Na2 Np1 S6 Sc2 (C2/m) by ML-r2SCAN => Eb (hole polaron) 139 meV
Ca1 Cd2 Se9 Zr3 (P2/c) by ML-r²SCAN+rVV10 and r²SCAN => Eb (hole polaron) 34 meV